film of TaN (10$\bar{1}$1) [P$\bar{6}$2m] on GaPO$_{4}$ (10$\bar{1}$0) | ML-r2SCAN+rVV10 with HSE06 band edges (remark: this method failed a lab check) | n-type barrier height: 0.7 eV
87K$_{2}$O–13Y$_{2}$O$_{3}$ glass (mol%) | ML-r2SCAN+rVV10 (remark: a learned potential made the glass) | mass per unit volume: 3.3 g/cm^3
TlMnPdCl$_{6}$ (P1) | ML-hybrid DFT (HSE06) | predicted energy band gap: 1.5 eV
amorphous In46Si27Ge27 oxide | ML-r2SCAN+rVV10 (remark: a learned potential made the glass) | formation energy: -2.1 eV atom⁻¹
BaSb2Si3O4P4 (Cmc21) | ML-hybrid DFT (HSE06) | high-frequency dielectric constant: 5.6
Ni$_{2}$PtO$_{4}$ (Pnma), (100)-oriented surface | ML-DFT (r2SCAN) | ionization potential (IP): 4.9 eV
Mn2WS2O8 (Cmc21) | ML-hybrid DFT (HSE06) | predicted energy band gap: 3.7 eV
Al$_{0.83}$B$_{0.17}$O$_{1.018}$N$_{0.321}$ glass | ML-r2SCAN+rVV10 (remark: a learned potential made the glass) | Young's modulus of elasticity: 164 GPa
CuZn (110)/LiYF$_{4}$ (112) interface | ML-r2SCAN+rVV10 with HSE06 band edges | n-type barrier height: 4.1 eV
Ag$_{8}$Au$_{3}$ (C2/m) | ML-DFT (r2SCAN) | formation energy from the elements: -0.1 eV atom⁻¹
ZrPd$_{6}$Pt$_{2}$ (C2/m) | ML-DFT (r2SCAN) | plasma frequency ω$_{p}$: 3.8 eV
SrZnO$_{2}$ (Pnma), substitutional F impurity at the O site, in the growth environment that most promotes this defect | ML-r2SCAN with HSE06 band edges (remark: further charges may be stable) | defect formation energy with E$_{F}$ halfway between the VBM and CBM: 0.1 eV
FePd$_{6}$Au$_{2}$ (C2/m), (110)-oriented surface | ML-RPBE | ΔE_N (RPBE): 1.0 eV
NaTaWN$_{4}$ (C222$_{1}$), (011)-oriented surface | ML-DFT (r2SCAN) | specific surface energy: 1.3 J/m^2
junction between InGaAs (In fraction 0.625) and In$_{0.8125}$Ga$_{0.1875}$As$_{0.5}$P$_{0.5}$, strained to InP (110) | ML-HSE06 + SOC (remark: this method failed a lab check) | barrier height for holes going from In$_{0.625}$Ga$_{0.375}$As to In$_{0.8125}$Ga$_{0.1875}$As$_{0.5}$P$_{0.5}$: 0.2 eV
Pd (001)/CaTiO$_{3}$ (001) interface | ML-r2SCAN+rVV10 (remark: this method failed a lab check) | work of separation: 1.2 J/m^2
Au (001)/Pd$_{2}$Si (11$\bar{2}$1) interface | ML-r2SCAN+rVV10 (remark: this method failed a lab check) | work of separation: 2.6 J/m^2
Ga$_{0.58}$Sr$_{0.42}$O$_{0.618}$N$_{0.448}$ glass | ML-DFT (r2SCAN) (remark: a learned potential made the glass) | static relative permittivity: 14
LiAgSe (P4/mmm) | ML-DD-RSH-CAM with spin-orbit coupling | predicted energy band gap: 1.2 eV
SrSc$_{2}$S$_{4}$ (Pnma), substitutional F impurity at the S site | ML-r2SCAN with HSE06 band edges (remark: further charges may be stable) | (+1/0) defect level above the top of the valence band: 2.3 eV
CdP$_{2}$ (100)/CdZnTe$_{2}$ (100) [zincblende (110)] heterostructure | ML-r2SCAN+rVV10 with HSE06 band edges | barrier height for holes going from CdP$_{2}$ to CdZnTe$_{2}$: -0.1 eV
BaIn$_{2}$Te$_{4}$ (Pnma), Te vacancy | ML-r2SCAN+rVV10 with HSE06 band edges (remark: further charges may be stable) | (+1/0) defect level above the top of the valence band: 0.6 eV
Sr$_{5}$Ca$_{5}$Mo$_{4}$P$_{14}$ (P2$_{1}$) | ML-HSE06 with spin-orbit coupling | predicted energy band gap: 0.6 eV
Ta (110)/BiOCl (001) interface | ML-r2SCAN+rVV10 with HSE06 band edges | n-type barrier height: -0.1 eV